| crystal | theory | remark | estimated optical band gap Eg from the Tauc plot [eV] |
|---|---|---|---|
| glassy Si25.3Mg10.8Zr2.9Y2.5O33.3N25.1 | ML-r2SCAN with HSE06's shift | a learned potential made the glass; this method failed a lab check | 4.19 |
| glassy Si11.5W10.9Y8.7O68.8 | ML-r2SCAN with HSE06's shift | a learned potential made the glass; this method failed a lab check | 4.52 |
| glassy Si24.3Ba18.3O38.5N18.9 | ML-r2SCAN with HSE06's shift | a learned potential made the glass; this method failed a lab check | 4.27 |
| glassy Y20.8Lu14.5Si3.9O60.8 | ML-r2SCAN with HSE06's shift | a learned potential made the glass; this method failed a lab check | 5.28 |
| glassy SbTeS (atomic ratio Sb:Te:S = 68:24:8) | ML-r2SCAN with HSE06's shift | a learned potential made the glass; this method failed a lab check | 0.33 |
| glassy GeAsSbTe (atomic ratio Ge:As:Sb:Te = 45:19:9:27) | ML-r2SCAN with HSE06's shift | a learned potential made the glass; this method failed a lab check | 0.34 |
| Si₀.₄₈Ba₀.₄₃P₀.₀₉O₁.₆₁₅ glass | ML-r2SCAN with HSE06's shift | a learned potential made the glass; this method failed a lab check | 6.15 |
| amorphous Lu42B35Fe23 oxide | ML-r2SCAN with HSE06's shift | a learned potential made the glass; this method failed a lab check | 4.40 |
| glassy AgGeTeSe (atomic ratio Ag:Ge:Te:Se = 13:12:54:21) | ML-r2SCAN with HSE06's shift | a learned potential made the glass; this method failed a lab check | 0.49 |
| glassy Al18.5Zr14.8B3.7O63 | ML-r2SCAN with HSE06's shift | a learned potential made the glass; this method failed a lab check | 5.42 |
| amorphous Hf72Sc20La8 oxynitride with 34% N | ML-r2SCAN with HSE06's shift | a learned potential made the glass; this method failed a lab check | 3.54 |
| amorphous Si61Ti14Fe13Hf12 oxide | ML-r2SCAN with HSE06's shift | a learned potential made the glass; this method failed a lab check | 4.63 |
| amorphous Sb30Ge31S39 | ML-r2SCAN with HSE06's shift | a learned potential made the glass; this method failed a lab check | 0.59 |
| amorphous B84Si12Na4 oxide | ML-r2SCAN with HSE06's shift | a learned potential made the glass; this method failed a lab check | 7.95 |
| glassy Ti28.2Lu4.1Ge1.7O66 | ML-r2SCAN with HSE06's shift | a learned potential made the glass; this method failed a lab check | 4.10 |
| glassy Ba24.1Si20.6O35.4N19.9 | ML-r2SCAN with HSE06's shift | a learned potential made the glass; this method failed a lab check | 3.59 |